Rough figures, taken from calculations and perturbed at random

crystal, space group, case, theory, remark, result
HfZrO4, Pc, "La on Zr's site next to Ti on Hf's site, an ordered alloy", approximate DFT-HSE06, -, Eb for (La_Zr–Ti_Hf)× from La_Zr× + Ti_Hf× (> 0 is attractive) 0.4 eV
Si (elemental silicon), -, Se–F defect pair (Se_Si–Fᵢ), approximate DFT-HSE06, -, Eb for Fermi energy at the conduction band edge (> 0 is attractive) 0.53 eV
rutile germanium(IV) oxide, -, Si–H defect pair (Si_Ge–Hᵢ), approximate DFT-HSE06, -, Eb for Fermi energy at mid-gap (> 0 is attractive) 0.13 eV
m-zirconium(IV) oxide, -, F–Si defect pair (FO–SiZr), approximate DFT-HSE06, -, Eb for Fermi energy at mid-gap (> 0 is attractive) 0.16 eV
wurtzite GaN, P63mc, Li on Ga's site next to Mn on Ga's site, approximate DFT-HSE06, -, Eb for (Li_Ga–Mn_Ga)• from Li_Ga× + Mn_Ga• (> 0 is attractive) 1.24 eV
low quartz (silicon(IV) oxide), -, Ge–vacancy defect pair (GeSi–VSi), approximate DFT-HSE06, Ge_Si–v_Si(-1) may not be converged; Ge_Si–v_Si can rearrange into a lower defect, Eb for (Ge_Si–V_Si)′ from Ge_Si× + V_Si′ (> 0 is attractive) 1.57 eV
rutile tin(IV) oxide, -, F–vacancy defect pair (FO–VO), approximate DFT-HSE06, -, Eb for Fermi energy at mid-gap (> 0 is attractive) -0.67 eV
ZnO (zinc monoxide), -, Ag–vacancy defect pair (AgZn–VZn), approximate DFT-HSE06, -, Eb for (Ag_Zn–V_Zn)′′ from Ag_Zn× + V_Zn′′ (> 0 is attractive) 0.66 eV